Estimates, from a fitted model

# ML-estimated band gap [electron volts]; ML-estimated melting point [K]; ML-estimated formation enthalpy per atom [eV/atom]; ML-estimated Young's modulus [GPa]
TiSe1.75S0.25 | 0.10 1366 -1.25 59
InS3As | 1.98 877 -0.43 42
Tl2.25Cs0.75TaS4 | 2.44 996 -0.91 20
Sr2Ni0.77Zn0.23SO6 | 4.31 1564 -2.44 110
Mo2WSe6 | 1.55 1495 -0.73 80
Fe2TaNd2PO11 | 2.54 1694 -2.88 130
Gd1.6La0.4FeCrO6 | 1.89 2089 -2.98 210
LiNb3Te2O12 | 3.54 1307 -2.24 100
Fe3Yb2H2O8 | 2.36 1554 -2.24 160
K2Zn0.95Be0.05Sn2Se6 | 1.93 909 -0.82 27
CdTeI | 2.03 795 -0.45 26
FePr1.8Sb0.2ZnS5 | 1.19 1461 -1.54 80
NdSc0.57Fe0.43O3 | 2.39 2214 -3.39 210
Sc2ZnS3.1Se0.9 | 1.87 1696 -1.79 80
AuCdCsI6 | 1.90 606 -0.66 15
Mg0.92Zn0.08O | 7.02 2513 -3.02 290
Ba0.6Sr0.4O | 4.57 2203 -2.93 110
TeSn0.48Pb0.52 | 0.07 1107 -0.34 62
MgO2 | 6.15 1713 -2.08 230
orthorhombic Cu3Sb6S10I (space group #62) | 1.33 827 -0.32 47
Sm1.8Dy0.2CuO4 | 1.72 2009 -2.97 180
Co0.63Ni0.37TiO3 | 2.23 1760 -2.49 200
cubic CdTe0.94Ti0.06 (space group #216) | 1.45 1180 -0.48 36
SnGe2.4Si0.6Se4 | 1.15 778 -0.35 37
S2NCl3O2 (space group P212121) | 3.55 257 -0.34 12
Rb0.3Cs0.7CoSe2 | 0.85 1082 -0.78 29
Al0.05Ga0.95As | 1.48 1398 -0.42 110
Si0.7Ge0.3C | 2.85 2404 -0.21 420
CuZnNi2O4 | 1.96 1639 -1.27 160
Hg2BaN2 | 1.01 1063 -0.08 65
Ge0.77Sn0.23O2 | 4.25 1546 -1.96 310
GeTe0.9Se0.1 | 0.65 849 -0.21 52